crystal  theory  remark  mass density (ρ) [g/cm^3]
Si0.75Hf0.25O1.77N0.15 glass  ML-r²SCAN+rVV10  a learned potential made the glass  3.90
amorphous Sb20Nb7Se68S5  ML-r²SCAN+rVV10  a learned potential made the glass  4.77
Ge15Sb8Se57S20 glass (at.%)  ML-r²SCAN+rVV10  a learned potential made the glass  3.99
(ZrO2)0.656(SiO2)0.302(La2O3)0.042 glass  ML-r²SCAN+rVV10  a learned potential made the glass  4.67